Values estimated by a neural network for real and hypothetical materials

ML-r2SCAN+rVV10 with HSE06 band edges gives La(001) on MgWO4(−111) (wolframite structure) a Φ<sub>Bn</sub> of 0.54 eV.
ML-DFT-r2SCAN predicts that trigonal ScZr<sub>2</sub>N<sub>3</sub> [P-3m1] has an electrical resistivity at 300 K of 16.2 uOhm cm.
ML-r2SCAN+rVV10 predicts that amorphous Zn41Sn36Ga23 oxide (remark: a learned potential made the glass) has an elastic modulus (E) of 114 GPa.
ML-DFT-r2SCAN predicts that monoclinic Br₆CK₂MnO₂(201) [C2/m, No. 12] has a specific surface energy of 0.10 J/m².
ML-DFT-r2SCAN gives orthorhombic Mn<sub>2</sub>V<sub>3</sub>Zn<sub>18</sub>Sn [Pnnm] an enthalpy of formation of -0.06 eV per atom.
ML-DFT-r2SCAN predicts that Va<sub>S</sub> (q = 0) in tetragonal NaSr<sub>4</sub>SiS<sub>4</sub> [I-4] (sulfur chemical potential at its upper limit) has an E<sub>f</sub> of 5.11 eV.
ML-r2SCAN+rVV10 with HSE06 band edges predicts that a RuAl(100) [Pm-3m] contact to CdCl<sub>2</sub>(0001) [R-3m], lattice match 2 (remark: this method failed a lab check) has a Φ<sub>Bn</sub> of 0.43 eV.
ML-r2SCAN+rVV10 with HSE06 band edges predicts that GaS(0001) [P6<sub>3</sub>/mmc] deposited on ZrO<sub>2</sub>(001) [P4<sub>2</sub>/nmc], lattice match 3 has a valence-band offset (GaS minus ZrO<sub>2</sub>) of 2.75 eV.
an ML model of a dielectric-dependent hybrid + SOC predicts that PbSnO<sub>3</sub>/YScO<sub>3</sub>, (001) orientation, at the in-plane lattice constant of GdScO<sub>3</sub> (remark: this method failed a lab check) has a valence-band offset (PbSnO<sub>3</sub> minus YScO<sub>3</sub>) of 0.50 eV.
ML-r2SCAN with HSE06's shift gives amorphous Ge9Se46Te45 (remark: a learned potential made the glass; this method failed a lab check) an estimated optical gap E<sub>opt</sub> from Tauc extrapolation of 0.83 eV.
ML-r2SCAN+rVV10 with HSE06 band edges gives a MoB<sub>2</sub>(10-14) [R-3m] contact to Na<sub>2</sub>S(111) [Fm-3m] (remark: this method failed a lab check) a Φ<sub>Bn</sub> of 1.20 eV.
ML-r2SCAN+rVV10 predicts that two-layer PdO<sub>2</sub> (remark: this method failed a lab check) has a work of separation of 0.384 J/m².
ML-DFT-HSE06 gives the (0 1 0) surface of orthorhombic CdSnP<sub>14</sub> [Pnma] (from the bulk band edges) a VBM depth below vacuum of 5.47 eV.
ML-DFT-r2SCAN predicts that tetragonal GdHf<sub>6</sub>MoO<sub>16</sub> [I422] has an estimated bandgap energy of 1.02 eV.
ML-DFT-r2SCAN gives VIr3 on 3C-SiC(001) an interface energy of 1.75 J/m².
ML-DFT-r2SCAN gives tetragonal Pt<sub>4</sub>Mg<sub>2</sub>Zn [I4mm] an estimated bandgap energy of 0.00 eV.
ML-DFT-r2SCAN predicts that triclinic YSb<sub>3</sub>O<sub>9</sub> [P-1] has an average lattice thermal conductivity κ<sub>L</sub> at 300 K without isotope scattering (Boltzmann transport equation, r2SCAN) of 9.7 W/mK.
ML-r2SCAN+rVV10 predicts that amorphous Zn67Si21In7Zr5 oxide (remark: a learned potential made the glass) has an E<sub>form</sub> of -2.09 eV per atom.
ML-r2SCAN+rVV10 gives two-layer SnPS<sub>4</sub> (remark: this method failed a lab check) a work of separation of 0.238 J/m².
ML-DFT-r2SCAN gives the (110) surface of VNiSb [F-43m] a specific surface energy of 1.35 J/m².
ML-DFT-r2SCAN gives amorphous SiO2/HfO2 with an oxide layer of 50% Ga and 50% Mo (remark: a learned potential made the glass; this method failed a lab check; the HfO2 is largely crystalline) a threshold voltage shift of -0.018 V.
ML-r2SCAN+rVV10 gives monoclinic V<sub>2</sub>SiHg<sub>3</sub>O<sub>9</sub> [P2] an electron effective mass of 2.73 mₑ.
ML-DFT-r2SCAN predicts that hexagonal Cd<sub>3</sub>YRhO<sub>6</sub> [P6<sub>3</sub>/mmc] (at 300 kelvin) has an isotopically pure lattice thermal conductivity of 10.4 W/mK.
ML-r2SCAN+rVV10 predicts that the (20-23) surface of hexagonal scandium (Sc) [P6<sub>3</sub>/mmc] has a specific surface energy of 1.51 J/m².